Surrogate-model predictions

rhombohedral Bi2Se3(0001) covered by hexagonal CdS(0001)B by ML-r²SCAN+rVV10 => work of separation 0.34 J/m²
tetragonal CsAgO(101) covered by body-centered tetragonal Pa(101) by ML-r²SCAN+rVV10 (remark: this method failed a lab check: work of separation) => work of separation 2.84 J/m²
P63/mmc Tl(10-11) on Pm-3m MgPd(110) by ML-r²SCAN+rVV10 => work of separation 1.48 J/m²
Mo(110) on B-terminated ReB2(0001) by ML-r²SCAN+rVV10 (remark: this method has passed no lab check, and failed one on pairs that react) => work of separation 4.78 J/m²
P63/mmc NbSe2(0001) on Imma Zn2SnO4(101) [spinel (111)] by ML-r²SCAN+rVV10 (remark: this method failed a lab check: work of separation) => work of separation 0.7 J/m²
P63/mmc NiSb(10-11) on Pa-3 FeS2(100) by ML-r²SCAN+rVV10 (remark: this method failed a lab check: work of separation) => work of separation 1.54 J/m²
rhombohedral NaRhO2(0001) covered by orthorhombic Pd7Se4(110) by ML-r²SCAN+rVV10 (remark: this method failed a lab check: work of separation) => work of separation 1.21 J/m²
tetragonal ZnSiAs2(110) covered by orthorhombic PtO2(010) by ML-r²SCAN+rVV10 => work of separation 2.12 J/m²
cubic CsH(100) covered by tetragonal CuAlS2(110) by ML-r²SCAN+rVV10 => work of separation 0.59 J/m²
monoclinic InTaO4(110) covered by 413 MAX phase AlTi4N3(0001) by ML-r²SCAN+rVV10 (remark: this method failed a lab check: work of separation) => work of separation 3.17 J/m²
Au(001) on Sr-terminated SrZrO3(010) by ML-r²SCAN+rVV10 (remark: this method failed a lab check: a work of adhesion's change between two substrates) => work of separation 0.91 J/m²
cubic TiC(100) covered by cubic VH2(110) by ML-r²SCAN+rVV10 => work of separation 2.47 J/m²